We used a machine-learned model to estimate what the named method would give for every value below; these are not calculations or measurements. Some random noise has been added.

Q: What is the ML-estimated r2SCAN film-substrate work of separation (including relaxation, with the impurity remaining on the surface where it is more stable) for a layer of TiN (001) on a substrate of Si2N2O (110) with Cl at an areal density of 4.8 nm^-2 sandwiched between them (remark: not checked against measurements)? A: about 0.39 J m-2.
The value we adopt for the ML-estimated r²SCAN+rVV10 relaxed film-substrate work of separation of Os (0001) on B-terminated NbB2 (0001) with an amount of S equivalent to 0.89 ML trapped beneath the film (remark: this method has passed no lab check, and failed one on pairs that react) is 1.5 J m-2.
With ML-estimated r2SCAN, the work of separation for W (110) bonded to YF3 (001) with 5.7 Si atoms per square nanometre in between (remark: not checked against measurements) is about 0.4 J m-2.
With ML-estimated r²SCAN+rVV10, the relaxed interfacial work of separation for the interface between Ag (111) and Ta3N5 (011) containing B impurities at 6.2e14 cm⁻² (remark: this method failed its lab check) is about 1.1 J m-2.
As for the Sn (100)/AlF3 (11-20) interface with Cl at a dose of 7.7e14 cm^-2 (remark: this method failed a lab check: a work of adhesion's change between two substrates), the relaxed separation energy per unit area with ML-estimated r²SCAN+rVV10 comes out at 0.44 J m-2.
The interfacial work of separation for TiN (001) on VB (111) with 12.4 atoms/nm² of N between them (remark: not checked against measurements), according to ML-estimated r2SCAN, is about 0.3 J m-2.
ML-estimated r2SCAN predicts the separation energy per unit area (after relaxation, impurity kept on the side that minimizes the energy) for Sb (0001) on Sr2TiO4 (001) with S at 13.3 atoms per nm² between them (remark: not checked against measurements) to be 0.25 J m-2.
ML-estimated r2SCAN | the Ag (111)/TaN-terminated Ta2N (-12-11) junction incorporating Cl at 0.87 monolayer coverage (remark: not checked against measurements) | relaxed separation energy per unit area | about 0.4 J m-2
In the case of the Pt (001)/IrO2 (100) boundary decorated with 11.8 O atoms per square nanometre (remark: this method has passed no lab check, and failed one on pairs that react), the relaxed separation work (lower of the values for leaving the impurity on the film or on the substrate) from ML-estimated r²SCAN+rVV10 is 2.6 J m-2.
The predicted work of separation (relaxed, with the impurity staying on whichever surface gives the lower energy) for a film of RuAl (110) on MoB2 (10-14) with 1.3e15 B atoms per square centimetre at the interface (remark: not checked against measurements), using ML-estimated r2SCAN, is 3.1 J m-2.
The ML-estimated r2SCAN work of separation (relaxed separated slabs minus the joined interface, per unit area, with the impurity on its preferred side) for a layer of Pt (001) on a substrate of TeO2 (101) with S at a dose of 5.4e14 cm^-2 sandwiched between them (remark: not checked against measurements) is 0.3 J m-2.
Entry for Rh (111) on KTaO3 (110) with 8.9e14 Cl atoms per square centimetre where the two meet (remark: this method failed a lab check: a work of adhesion's change between two substrates): ML-estimated r²SCAN+rVV10 relaxed separation work (lower of the values for leaving the impurity on the film or on the substrate) = 0.47 J m-2.
Note that the ML-estimated r2SCAN impurity-modified work of separation for Ir (001) in contact with Nb2C (01-11) across an interface containing H at a coverage of 0.92 ML (remark: not checked against measurements) is about 2.6 J m-2.
As for Li (110) in contact with Mo2C (111) across an interface containing Ti at an areal density of 3.1 nm^-2 (remark: not checked against measurements), the relaxed interfacial work of separation with ML-estimated r2SCAN comes out at 2.2 J m-2.
The ML-estimated r²SCAN+rVV10 functional places the relaxed film-substrate work of separation for Cu (001) in contact with V-terminated V2AlC (0001) across an interface containing 12.9 atoms of Mg per square nanometre (remark: this method has passed no lab check, and failed one on pairs that react) at 2.9 J m-2.
Density functional theory with ML-estimated r²SCAN+rVV10 puts the relaxed separation work (lower of the values for leaving the impurity on the film or on the substrate) for an overlayer of In (101) on YAlO3 (100) with S at a dose of 5.3e14 cm^-2 at the buried interface (remark: this method failed a lab check: a work of adhesion's change between two substrates) at about 1.1 J m-2.
Going by ML-estimated r2SCAN, the relaxed separation energy per unit area for an interface holding H at a coverage of 1.00 ML between Na (110) and Si-terminated CoSi (111) (remark: not checked against measurements) should be 1.1 J m-2.
